Neither calculated nor measured, every value below is a machine-learned model's estimate of what the named method would find. Some random noise has been added.

[surrogate r2SCAN] The interface segregation energy (lowest-energy interface site minus semiconductor bulk site) for the MoSi2/Ge(110) interface with interstitial Co (remark: an idealized interface) is -2.2 eV.
In the surrogate HSE06 description of the Sr_W substitutional defect adjacent to an extra Co atom between lattice sites in WS2 (P63/mmc), the pairing energy (isolated neutral defects minus neutral pair, positive if bound) is 1.4 eV.
With the surrogate r2SCAN+rVV10 functional, the relaxed separation energy per unit area for the Ni(001)/N-ended TaN(11-21) (ε-TaN structure) interface with an amount of O equivalent to 0.71 ML (remark: this method has passed no lab check, and failed one on pairs that react) works out to 1.03 J/m².
The surrogate HSE06 prediction for the pair binding energy (energy of the isolated neutral defects minus that of the neutral pair) of a complex of In occupying one Ge site and Fe substituting for Si at nearest-neighbour separation in SiGe is 0.1 eV.
Applied to the 1NN complex of the B_i defect with N at a site normally held by Te in ZnTe (remark: all defects neutral), surrogate HSE06 gives the pairwise binding energy as 4.73 eV.
We consider the In(101)/Sr-ended SrMoO3(001) (cubic perovskite structure) stack with 3.8 N atoms per square nanometre between the layers (remark: this method has passed no lab check, and failed one on pairs that react), for which the surrogate r2SCAN+rVV10 work of separation is 1.1 J/m².
The relaxed separation energy per unit area that surrogate r2SCAN assigns to the interface between Au(001) and Ru-ended RuSi(111) (caesium chloride structure) containing 3.4 atoms of O per square nanometre (remark: not checked against measurements) is 1.5 J/m2.
With the surrogate HSE06 functional, the sequential binding energy (energy with which the preformed neutral cluster holds one further neutral interstitial) for a single F interstitial trapped by the Ge2V cluster in silicon works out to 2.80 eV.
The surrogate r2SCAN prediction for the segregation energy per dopant atom of one Mg atom in place of a host Ge atom where LaCu2 meets Ge(110) (remark: an idealized interface) is -1.8 eV.
For the work of separation for the Sb(0001)/Ta2Si(101) (CuAl2 structure) interface with a sheet density of 3.1e14 O atoms per cm² (remark: not checked against measurements), the surrogate r2SCAN value is 0.67 J/m2.
Estimated relaxed work of separation for a film of Ti(0001) on ScN(001) (rock salt structure) with an amount of Mn equivalent to 0.90 ML at the interface (remark: this method failed its lab check) (surrogate r2SCAN+rVV10): 2.97 J/m².
